Within ML-r2SCAN+rVV10, Bi₁₂PdCl₁₂ in P1, #1 is found to have a DFT+SOC formation energy of -0.7 eV per atom.